{"formula": "Zr6SbO12", "sg": "R-3, rhombohedral", "xc": "ML-PBEsol", "shear modulus [GPa]": 62}
{"formula": "Ba2Zn2AgAu", "sg": "Pmm2, orthorhombic", "xc": "ML-r2SCAN", "shear modulus [GPa]": 12}
{"formula": "Ca3Pd4As4", "sg": "Pmmm, orthorhombic", "xc": "ML-r2SCAN", "shear modulus [GPa]": 36}
{"formula": "Sc3Zr3Si2P4O24Cl", "sg": "P1, triclinic", "xc": "ML-r2SCAN", "shear modulus [GPa]": 53}
{"formula": "Sc4Te4Se", "sg": "C2/m, monoclinic", "xc": "ML-r2SCAN", "shear modulus [GPa]": 35}
{"formula": "Nb4Ge2CN", "sg": "P-3m1", "xc": "ML-r2SCAN", "shear modulus [GPa]": 93}
{"formula": "Ba4Ca2Y2Pd7", "sg": "R-3m, rhombohedral", "xc": "ML-r2SCAN", "shear modulus [GPa]": 16}
{"formula": "Mg10Ti2ZnIn3", "sg": "Pbcm, orthorhombic", "xc": "ML-r2SCAN", "shear modulus [GPa]": 30}
{"formula": "Li10PRh7O20", "sg": "P-1, triclinic", "xc": "ML-r2SCAN", "shear modulus [GPa]": 59}
{"formula": "Cs2MgF2Cl2", "sg": "I4/mmm, tetragonal", "xc": "ML-r2SCAN", "shear modulus [GPa]": 12}
{"formula": "KGa2Al5O2N6", "sg": "Cmc2_1, orthorhombic", "xc": "ML-r²SCAN+rVV10", "shear modulus [GPa]": 82}
{"formula": "Ta2Co3Sn3O12", "sg": "R-3m, rhombohedral", "xc": "ML-r²SCAN+U", "shear modulus [GPa]": 53}
{"formula": "Sc3In2N5", "sg": "P-3m1, trigonal", "xc": "ML-r2SCAN", "shear modulus [GPa]": 90}
{"formula": "FrAuS3", "sg": "Pm-3m, cubic", "xc": "ML-r2SCAN", "shear modulus [GPa]": 10}
{"formula": "Hf8Sc14Co3Rh", "sg": "Pmmm, orthorhombic", "xc": "ML-r2SCAN", "shear modulus [GPa]": 39}
{"formula": "CaMgAu2Al2", "sg": "P-3m1, trigonal", "xc": "ML-r2SCAN", "shear modulus [GPa]": 37}
{"formula": "cobalt diantimonide", "sg": "Pa-3, cubic", "xc": "ML-r²SCAN+rVV10", "shear modulus [GPa]": 61}
{"formula": "Sr2CdO3", "sg": "I-4, tetragonal", "xc": "ML-r2SCAN", "shear modulus [GPa]": 19}
{"formula": "WCaMg2Ni", "sg": "P4/mmm, tetragonal", "xc": "ML-r2SCAN", "shear modulus [GPa]": 35}
{"formula": "Rb2Mg3H8", "sg": "C2/m, monoclinic", "xc": "ML-r2SCAN", "shear modulus [GPa]": 15}
{"formula": "V4CSe2N", "sg": "P-3m1, trigonal", "xc": "ML-r2SCAN", "shear modulus [GPa]": 104}
{"formula": "CaRh2Zn3", "sg": "P6/mmm, hexagonal", "xc": "ML-r2SCAN", "shear modulus [GPa]": 47}
{"formula": "Cs2K4Pd3C6", "sg": "C2/m, monoclinic", "xc": "ML-r2SCAN", "shear modulus [GPa]": 15}
{"formula": "HfZrB2", "sg": "Amm2, orthorhombic", "xc": "ML-r2SCAN", "shear modulus [GPa]": 153}
{"formula": "CrCo5Fe4", "sg": "P4/mmm, tetragonal", "xc": "ML-r2SCAN", "shear modulus [GPa]": 119}
{"formula": "Lu2O2Te", "sg": "Pmmn, orthorhombic", "xc": "ML-PBEsol", "shear modulus [GPa]": 39}
{"formula": "La2SrCaAu", "sg": "P4/mmm, tetragonal", "xc": "ML-r2SCAN", "shear modulus [GPa]": 15}
{"formula": "SrTe4Ge6", "sg": "I-42m, tetragonal", "xc": "ML-r2SCAN", "shear modulus [GPa]": 17}
{"formula": "UCo2Ge2", "sg": "I4/mmm, tetragonal", "xc": "ML-PBEsol", "shear modulus [GPa]": 71}
{"formula": "TiZn4Ge3O4", "sg": "R-3m, rhombohedral", "xc": "ML-r2SCAN", "shear modulus [GPa]": 37}
{"formula": "RaGd2HfAs4", "sg": "P2/m", "xc": "ML-r²SCAN+rVV10", "shear modulus [GPa]": 47}
{"formula": "Ag2ZnMnTe4", "sg": "Immm, orthorhombic", "xc": "ML-r²SCAN+rVV10", "shear modulus [GPa]": 14}